{"formula": "amorphous Zn66B23Sr11 oxide", "xc": "ML-r2SCAN", "remark": "a learned potential made the glass", "static dielectric constant ε_0": 10.7}
{"formula": "melt-quenched amorphous Hf₀.₄₆Nb₀.₂₄Sn₀.₂Ge₀.₁Ox", "xc": "ML-r2SCAN", "remark": "a learned potential made the glass", "static dielectric constant ε_0": 17.0}
{"formula": "amorphous Zr39Al31Y18Ta12 oxide", "xc": "ML-r2SCAN", "remark": "a learned potential made the glass", "static dielectric constant ε_0": 18.0}
{"formula": "melt-quenched amorphous Ge–As–Te (15 at.% Ge, 59 at.% As and 26 at.% Te)", "xc": "ML-r2SCAN", "remark": "a learned potential made the glass", "static dielectric constant ε_0": 19.3}